Approximate values: calculated results with some random noise added.

According to approximate DFT-r2SCAN, the (+2/+3) level relative to the valence band maximum for an oxygen monovacancy neighboring a hafnium dopant on an yttrium site in cubic yttria equals 1.86 eV.
With the approximate r2SCAN+rVV10 functional, the work per unit area to separate the interface into two free surfaces for BaSnF6 (01-12) on an Ag2O (100) substrate works out to 1.16 J m⁻².
The short answer is that the approximate r2SCAN+rVV10 work per unit area to separate the interface into two free surfaces for Mn2Au (001) on a ThN (100) substrate is 2.39 J m⁻².
Checked the approximate DFT-r2SCAN unrelaxed work of separation for HfW on amorphous Al2O3 (remark: a learned potential made the glass) and got 3.5 J m⁻².
For the metastable (−1/0) level's depth below the conduction band minimum of hydrogen in an interstitial position neighboring a titanium dopant on a hafnium site in ferroelectric orthorhombic hafnia, approximate DFT-HSE06 yields about 1.5 eV.
For Li migration by the interstitial mechanism in BN (F-43m, zinc-blende, charge +1), we find the approximate DFT-r2SCAN 3D migration energy barrier E_m to be about 1.44 eV.
For a system consisting of a CdPSe3/GeSe van der Waals heterostructure, the approximate r2SCAN+rVV10 with HSE06 band edges conduction band discontinuity ΔE_c (positive if higher in CdPSe3) is -0.91 eV.
Using approximate DFT-r2SCAN, we find that the 3D migration energy barrier E_m for diffusion of cadmium-site scandium via cadmium vacancies in CdTe (cadmium telluride) (1- charge state) is about 0.77 eV.
With the approximate DFT-r2SCAN functional, the lowest energy found at a separation of 3.65 Å relative to the nearest-neighbor pair (charge state 0) for a sulfur dopant on an oxygen site neighboring an aluminum dopant on a gallium site in beta-gallium(III) oxide works out to -0.09 eV.
The approximate DFT-r2SCAN value of the grain boundary segregation energy for the lowest-energy site for P solute in Ni at 450 K is about -1.43 eV.
Our approximate DFT-r2SCAN estimate of the E_seg (relative to bulk GaAs) for interfacial Si occupying Al or Ga lattice sites in the Al0.5Ga0.5As/GaAs(001) heterostructure (2D concentration of 1.56×10¹⁴ atoms per cm²) is 0.0 eV.
The entry for a fluorine dopant on an oxygen site neighboring a carbon dopant on an oxygen site in ordered Hf0.5Zr0.5O2 (Pc, No. 7, ordered alloy) records the approximate DFT-HSE06 E_bind for neutral defects (isolated defects minus complex) as 2.30 eV.
For C for Ge in plane 1 (site 6, with 1 Ti, 1 Ge and 2 Si as neighbours) at a contact of amorphous Ti0.50(Si,Ge)0.50 on Si0.5Ge0.5, wide sample 6, the Φ_Bn shift at the approximate HSE06 with spin–orbit coupling level of theory is 0.00 eV.
